Properties predicted by machine learning for real and hypothetical materials (not simulated directly).

Calculations on Tm<sub>6</sub>HfTe<sub>3</sub>Pb<sub>3</sub>O<sub>26</sub> [P2<sub>1</sub>/c, #14] with ML-r2SCAN meta-GGA yield a mean electron mass of 0.5 electron masses.

With ML-r2SCAN+rVV10, we obtain for ZnSi<sub>2</sub>PtS<sub>6</sub> [P4/mmm, #123] a mean electron mass of 0.5 electron masses.

Calculations on La(IO<sub>3</sub>)<sub>3</sub> [P2<sub>1</sub>/c, #14] with ML-r2SCAN meta-GGA yield a mean electron mass of 3 electron masses.

Calculations on Hg<sub>2</sub>Al<sub>2</sub>O<sub>5</sub> [Ima2, #46] with ML-HSE06 with spin-orbit coupling where it matters, over all directions yield a mean electron mass of 0.3 electron masses.

Calculations on CsCaPO4 [P-1] with ML-r2SCAN meta-GGA yield a mean electron mass of 0.5 electron masses.

With ML-r2SCAN meta-GGA, we obtain for Lu<sub>2</sub>Hf<sub>3</sub>Cu<sub>8</sub>Po<sub>6</sub>Se<sub>7</sub> [C2/c, #15] a mean electron mass of 0.6 electron masses.

With ML-r2SCAN meta-GGA, we obtain for NiSn<sub>2</sub>O<sub>5</sub> [Pmmn, #59] a mean electron mass of 0.3 electron masses.

With ML-r2SCAN+rVV10, we obtain for UF₂Br [R3̄m] a mean electron mass of 1.1 electron masses.

With ML-r2SCAN meta-GGA, we obtain for NaBiP2Se6 [P21] a mean electron mass of 1.3 electron masses.

Calculations on BiCdSe<sub>2</sub>Br [Pnma, #62] with ML-r2SCAN+rVV10 yield a mean electron mass of 0.4 electron masses.

With ML-r2SCAN meta-GGA, we obtain for ordered Zr<sub>0.5</sub>Ti<sub>0.5</sub>Se<sub>2</sub> [P2/c, #13] a mean electron mass of 0.8 electron masses.

Calculations on SrFe<sub>3</sub>(VO<sub>4</sub>)<sub>3</sub> [P1, #1] with ML-r2SCAN+U yield a mean electron mass of 15 electron masses.

Calculations on Ba<sub>4</sub>YAsO<sub>8</sub> [Cmmm, #65] with ML-r2SCAN meta-GGA yield a mean electron mass of 0.6 electron masses.

With ML-r2SCAN+U, we obtain for Cr<sub>3</sub>TeO<sub>8</sub> [P2, #3] a mean electron mass of 3 electron masses.

Calculations on Nb2GaBiSe2O12 [P42nm] with ML-r2SCAN+U yield a mean electron mass of 1.8 electron masses.

With ML-r2SCAN meta-GGA, we obtain for CsHB<sub>2</sub>P<sub>2</sub>O<sub>9</sub> [P2<sub>1</sub>/c, #14] a mean electron mass of 0.6 electron masses.

With ML-r2SCAN meta-GGA, we obtain for Ag<sub>5</sub>BrF<sub>4</sub> [C2, #5] a mean electron mass of 0.4 electron masses.

Calculations on Li4VS4 [P42/nmc] with ML-r2SCAN+rVV10 yield a mean electron mass of 4 electron masses.

Calculations on Ba<sub>3</sub>Ca<sub>2</sub>Sn<sub>3</sub>S<sub>8</sub> [P2<sub>1</sub>, #4] with ML-r2SCAN+rVV10 yield a mean electron mass of 0.6 electron masses.

Calculations on CaHf<sub>2</sub>O<sub>4</sub>·3H<sub>2</sub>O [P-1, #2] with ML-r2SCAN+rVV10 yield a mean electron mass of 1.1 electron masses.

With ML-r2SCAN+rVV10, we obtain for C₃H₁₀CdNO₇As [Cc] a mean electron mass of 0.9 electron masses.

With ML-r2SCAN meta-GGA, we obtain for K<sub>2</sub>SnOSe<sub>2</sub> [P2<sub>1</sub>/c, #14] a mean electron mass of 0.4 electron masses.

With ML-r2SCAN meta-GGA, we obtain for samarium monoaluminate [Pnma, #62] a mean electron mass of 1.0 electron masses.

With ML-r2SCAN meta-GGA, we obtain for Na<sub>6</sub>CuF<sub>8</sub> [I4/mmm, #139] a mean electron mass of 18 electron masses.